Estimates for ideal, clean interfaces

## orthorhombic Ca<sub>3</sub>VN<sub>3</sub>(001) grown on tetragonal AgAlS<sub>2</sub>(110)
ML-estimated r2SCAN+rVV10 results
ideal work of separation (W<sub>sep</sub>): 1.51 J m⁻²

## tetragonal Ta<sub>2</sub>Si(101) grown on orthorhombic PbBr<sub>2</sub>(001)
ML-estimated r2SCAN+rVV10 results
remark: this method failed a lab check: work of separation
ideal work of separation (W<sub>sep</sub>): 1.25 J m⁻²